non-crystalline Hf24.6Sr15.7O48.9N10.7 was studied in ML-r²SCAN+rVV10 (remark: a learned potential made the glass), where its formation energy equals -3.18 eV/atom.
A neutral Sc vacancy in Nd2SiSc (C2/m) (Sc-rich) was studied in ML-r²SCAN+rVV10, where its formation energy equals 1.74 eV.
Within ML-r2SCAN, a film of Ru3Ti on a-ZrO2 (remark: a learned potential made the glass) is found to have a unrelaxed work of separation of 2.86 J/m².
Within ML-r²SCAN+U, a pair of Cs_Fe and Fe_Cs antisite defects in monoclinic BaCs2FFeI5 (Cm, No. 8) (charge: 0) is found to have an energy to exchange two nearby atoms of 1.66 eV.
Within ML-HSE06, Mg15PtHf16N32 (P-4m2) is found to have an estimated band gap of 1.16 eV.
Within ML-PBEsol, Cu3BTe4 (P2) is found to have a phonon-limited resistivity at 300 K of 43.0 μΩ cm.
Mn6As2Se3 (Cmme) was studied in ML-r²SCAN+rVV10, where its bulk modulus equals 42.9 GPa.
Within ML-r2SCAN, the (021) face of monoclinic P8Y5 (C2/m, No. 12) is found to have a surface energy of 0.88 J/m².
Within ML-r²SCAN+rVV10, CuZn(110) on a fluorite-structured barium fluoride (110) substrate (remark: this method failed a lab check) is found to have a work of separation of 0.39 J/m².
Ba2ZnTeO6 (C2/m) was studied in ML-r²SCANh, where its static dielectric constant equals 17.9.
A neutral vacant Be site in orthorhombic Be2GeP4Si (Amm2, No. 38) (in the beryllium-rich limit) was studied in ML-r2SCAN, where its formation energy equals 3.33 eV.
monolayer WSSe (S side down) supported on PdBi2 was studied in ML-r²SCAN+rVV10, where its unrelaxed work of separation equals 0.35 J/m².
Within an ML model of a learned potential, non-crystalline RuSiAsSe (atomic ratio Ru:Si:As:Se = 12:18:35:35) is found to have a density of 4.03 g/cm³.
The (10-11) surface of Pd (P63/mmc) was studied in ML-r²SCAN+rVV10, where its work function equals 5.17 eV.
Within ML-r2SCAN, the (110) face of orthorhombic OScSi (Cmcm, No. 63) is found to have a work function of 3.70 eV.
Within ML-r2SCAN, non-crystalline Mg32.7Ge11.5O55.8 (remark: a learned potential made the glass) is found to have an estimated gap with tail states of 3.47 eV.
Within ML-r2SCAN, amorphous P65Zr21Y14 (remark: a learned potential made the glass) is found to have a formation energy of -0.98 eV/atom.
Within ML-r2SCAN, monoclinic Cd2In2Te5 (Cm, No. 8) is found to have an electronic permittivity by r2SCAN of 8.5.
monoclinic NaS6Y3 (P21/m, No. 11) was studied in ML-r2SCAN, where its static dielectric constant equals 14.4.
Within an ML model of the study of adsorption in HSE06 (starting from r²SCAN's structures), the (100) face of orthorhombic Al5LuO9 (Cmc21, No. 36) is found to have an adsorption energy of OH by HSE06 of 0.82 eV.
Within ML-HSE06 + SOC, the GaP1−xSbx (x = 0.8125)/Hg0.4375Zn0.25Mg0.3125S0.6875Te0.3125 heterojunction on a (110) GaSb substrate (remark: this method failed a lab check) is found to have an electron barrier from the first layer into the second of -0.43 eV.
hexagonal potassium cobalt formate (P6322, No. 182) was studied in ML-r²SCAN+U (remark: without LO-TO splitting), where its highest zone-center phonon equals 3000 cm⁻¹.
hexagonal BO9WY3 (P63, No. 173) was studied in ML-r2SCAN, where its estimated band gap equals 3.81 eV.
Hf2Si on BeTe(001) was studied in ML-r²SCAN with HSE06 band edges (remark: this method failed a lab check), where its electron barrier equals 1.65 eV.
cubic Au2Ba4Pd3Sr3 (I-43m, No. 217) was studied in ML-r2SCAN, where its shear modulus equals 12.6 GPa.
the β-AlxIn1−xGaO3 (x = 0.5)/β-AlInxGa1−xO3 (x = 0.5) heterojunction on a (010) β-Ga2O3 substrate was studied in an ML model of a dielectric-dependent hybrid + SOC (remark: this method failed a lab check), where its electron barrier from the first layer into the second equals 0.15 eV.
Within ML-r2SCAN, amorphous tellurium titanium oxide (Te0.75Ti0.25O2) (remark: a learned potential made the glass) is found to have a static dielectric constant of 24.1.
Within ML-r2SCAN, hexagonal C2Re3W (P-6m2, No. 187) is found to have a bulk modulus of 367 GPa.
Within ML-HSE06, I replacing Te in rhombohedral antimony telluride (R-3m, No. 166) (remark: further charges may be stable) is found to have a transition level above valence band (+1/0) of 0.43 eV.
amorphous As38Ge5Ta4S53 was studied in ML-r²SCAN with HSE06's shift (remark: a learned potential made the glass; this method failed a lab check), where its estimated Tauc gap equals 1.78 eV.
the a-SiO2/a-HfO2 interface with TaO_x interlayer (Ta dose 3.6×10¹⁴ cm⁻²) was studied in ML-r2SCAN (remark: a learned potential made the glass; this method failed a lab check; the HfO2 is largely crystalline), where its threshold shift equals -0.220 V.
Within ML-r2SCAN, the (10-10) face of hexagonal NdPdTl (P-62m, No. 189) is found to have a work function of 3.39 eV.